Predictions of a model fitted to DFT for materials that may not exist (not simulated directly).

The (110) face of Zr6Sc3CuIrPd8 (Pm) was studied in ML-r²SCAN, where its surface energy equals 1.58 J/m2.

The (10-11) surface of NaMgScTeSe2 (R-3m) was studied in ML-r2SCAN+rVV10, where its surface energy equals 0.64 J/m2.

The (10-1) face of K3AgCdSb2 (C2) was studied in ML-r²SCAN, where its surface energy equals 0.24 J/m2.

Within ML-r²SCAN, the (110) face of MnSe16Pt7 (Cm) is found to have a surface energy of 0.63 J/m2.